# Values estimated by a neural network for real and hypothetical materials

- orthorhombic Rh2W (space group No. 62): ML-r2SCAN meta-GGA modulus of rigidity 149 GPa
- K0.5Ag0.5Ta0.5Nb0.5O3/LaY0.25Al0.75O3 interface on Ba0.5Pb0.5Sn0.5Ti0.5O3(001): an ML model of a dielectric-dependent hybrid+SOC (remark: this method failed a lab check) valence-band edge of the first layer above that of the second layer 0.27 eV